ML-DFT-r2SCAN gives BaLiP3O9 (P-1) a Fröhlich electron-phonon coupling parameter for holes of 13.7.

ML-DFT-r2SCAN gives NbNa2SbO6 (R-3) a Fröhlich electron-phonon coupling parameter for holes of 5.3.

ML-DFT-r2SCAN gives W2Ba3O9 (C2/c) a Fröhlich electron-phonon coupling parameter for holes of 7.9.

ML-DFT-r2SCAN predicts that Gd4SiO8 (Pnma) has a Fröhlich electron-phonon coupling parameter for holes of 6.1.

ML-DFT-r2SCAN predicts that Na2TcO4F (I41/amd) has a Fröhlich electron-phonon coupling parameter for holes of 11.8.

ML-r2SCAN+rVV10 and r2SCAN predicts that Al2Ba3Se6 (C2/c) has a Fröhlich electron-phonon coupling parameter for holes of 3.4.

ML-DFT-r2SCAN gives Sr4N2IF (R-3m) a Fröhlich electron-phonon coupling parameter for holes of 9.1.

ML-DFT-r2SCAN predicts that TiSc4O8 (C2/m) has a Fröhlich electron-phonon coupling parameter for holes of 4.5.

ML-DFT-r2SCAN gives WCa3N4 (Pmn21) a Fröhlich electron-phonon coupling parameter for holes of 2.98.

ML-DFT-r2SCAN predicts that AlLiCs2H6 (R-3m) has a Fröhlich electron-phonon coupling parameter for holes of 2.60.

ML-DFT-r2SCAN gives CaSCN (R3m) a Fröhlich electron-phonon coupling parameter for holes of 3.8.

ML-DFT-r2SCAN gives ZnSi2S2O3 (Cm) a Fröhlich electron-phonon coupling parameter for holes of 3.05.